Approximate values from a learned model for possibly hypothetical materials:

crystal & functional & remark & formation energy E$_f$ [eV/atom] \\
\hline
amorphous magnesium silicon lanthanum oxide (Mg$_{0.54}$Si$_{0.32}$La$_{0.14}$O$_{1.39}$) & ML-r²SCAN & a learned potential made the glass & -3.07 \\
amorphous Ti-doped GeO$_2$ (7 cation % Ti) & ML-r²SCAN & a learned potential made the glass & -2.16 \\
amorphous SiAlTaON (14.8 at.% Si, 13.3 at.% Al, 8.9 at.% Ta, 46.1 at.% O and 17 at.% N) & ML-r²SCAN & a learned potential made the glass & -2.40 \\
amorphous AlSiON (19.6 at.% Al, 18.8 at.% Si, 50.5 at.% O and 11.1 at.% N) & ML-r²SCAN & a learned potential made the glass & -2.62 \\